Q: What does ML-r2SCAN+rVV10 give for orthorhombic Ca₂Mg₄Te₃O₃ (Pmma)?
A: The electron effective mass along the c axis is 0.75 m₀.

Q: What does ML-r²SCAN give for orthorhombic CuB₂C₂ (Pnnm)?
A: The electron effective mass along the c axis is 0.42 m₀.

Q: What does ML-r²SCAN give for orthorhombic Sr₂ScAlSe₅ (Cmc2₁)?
A: The electron effective mass along the c axis is 0.99 m₀.

Task: estimate the ML-r²SCAN result for orthorhombic TlSr₂TaO₅ (Immm).
Answer: electron effective mass along the c axis 1.51 m₀

Q: What does ML-r²SCAN give for rhombohedral ordered K₀.₅Li₀.₅SnF₃ (R3)?
A: The electron effective mass along the c axis is 1.19 m₀.

Q: What does ML-r2SCAN+U give for cobaltomenite (CoSeO₃·2H₂O)?
A: The electron effective mass along the c axis is 9.6 m₀.

Q: What does ML-r2SCAN+rVV10 give for orthorhombic SrLaCuTe₃ (Cmcm)?
A: The electron effective mass along the c axis is 1.16 m₀.

Task: estimate the ML-r²SCAN result for monoclinic ordered Sr₀.₅Ca₃.₅CdS₅ (Pc).
Answer: electron effective mass along the c axis 0.49 m₀

Q: What does ML-r2SCAN+rVV10 give for hexagonal Ta₃TeI₇ (P6₃mc)?
A: The electron effective mass along the c axis is 0.63 m₀.

Q: What does ML-r²SCAN give for trigonal BeZn₄Te₅ (P3m1)?
A: The electron effective mass along the c axis is 0.36 m₀.

Q: What does ML-r²SCAN give for trigonal Rb₂Pb₂Ge₂S₇ (P3̄m1)?
A: The electron effective mass along the c axis is 1.06 m₀.

Q: What does ML-r2SCAN+U give for rhombohedral Mg₂ScTi₃(AsO₄)₆ (R3)?
A: The electron effective mass along the c axis is 15.6 m₀.

Q: What does ML-r2SCAN+rVV10 give for monoclinic Cs₂Hg₂Te₂S (C2/m)?
A: The electron effective mass along the c axis is 0.29 m₀.

Task: estimate the ML-r2SCAN+U result for rhombohedral MgMnSc₂O₆ (R3).
Answer: electron effective mass along the c axis 6.0 m₀

Q: What does ML-r2SCAN+U give for BaYCo4O7 (Cmc21)?
A: The electron effective mass along the c axis is 15.6 m₀.

Task: estimate the ML-r2SCAN+U result for monoclinic Mg₃NiO₄ (Cm).
Answer: electron effective mass along the c axis 3.2 m₀